Estimated by a model fitted to DFT

Within ML-estimated r2SCAN+rVV10, SrAl4O7(001) covered by Nb3Pt(110) (remark: this method failed a lab check: work of separation) is found to have a work of separation W_sep of 2.17 J/m2.
P-3m1 PtSe2(0001) on Fdd2 Ba3P4(010) was studied in ML-estimated r2SCAN+rVV10 (remark: this method failed a lab check: work of separation), where its work of separation W_sep equals 0.63 J/m2.
Within ML-estimated r2SCAN+rVV10, BaZnO2(10-10) covered by BaAg5(10-10) (remark: this method failed a lab check: work of separation) is found to have a work of separation W_sep of 1.46 J/m2.
LaGa2(10-12) covered by IrSi(011) was studied in ML-estimated r2SCAN+rVV10, where its work of separation W_sep equals 2.56 J/m2.
Within ML-estimated r2SCAN+rVV10, Fm-3m HfB12(111) on P-6m2 InSe(0001) (remark: this method failed a lab check: work of separation) is found to have a work of separation W_sep of 0.4 J/m2.
Sb2AsS2(20-1) covered by Ge(100) was studied in ML-estimated r2SCAN+rVV10, where its work of separation W_sep equals 0.6 J/m2.
P63/mmc Mg(0001) on Fm-3m CoSi2(110) was studied in ML-estimated r2SCAN+rVV10, where its work of separation W_sep equals 2.21 J/m2.
Within ML-estimated r2SCAN+rVV10, Ga2AsP(112) [zincblende (110)] covered by NbGa3(001) (remark: this method failed a lab check: work of separation) is found to have a work of separation W_sep of 1.68 J/m2.
Within ML-estimated r2SCAN+rVV10, WSe2(0001) covered by TiTc(110) (remark: this method failed a lab check: work of separation) is found to have a work of separation W_sep of 1.2 J/m2.
Cmcm BaPd(010) on P4/nmm LiOH(001) was studied in ML-estimated r2SCAN+rVV10 (remark: this method failed a lab check: work of separation), where its work of separation W_sep equals 0.61 J/m2.
Within ML-estimated r2SCAN+rVV10, Fe3Si(100) covered by PtSn(10-11) is found to have a work of separation W_sep of 3.79 J/m2.
Within ML-estimated r2SCAN+rVV10, a CuAu(101) coating on SrHfO3(001) (remark: this method failed a lab check: a work of adhesion's change between two substrates) is found to have a work of separation W_sep of 1.05 J/m2.
Within ML-estimated r2SCAN+rVV10, RuAl2(001) covered by HfB12(111) (remark: this method failed a lab check: work of separation) is found to have a work of separation W_sep of 4.27 J/m2.
Nb5Se4(110) covered by Al(100) was studied in ML-estimated r2SCAN+rVV10, where its work of separation W_sep equals 1.32 J/m2.
Within ML-estimated r2SCAN+rVV10, Ga(111) covered by PtCoO2(01-12) is found to have a work of separation W_sep of 1.96 J/m2.
Cmmm Ta5B6(010) on I-42d AgGaSe2(101) was studied in ML-estimated r2SCAN+rVV10 (remark: this method failed a lab check: work of separation), where its work of separation W_sep equals 1.74 J/m2.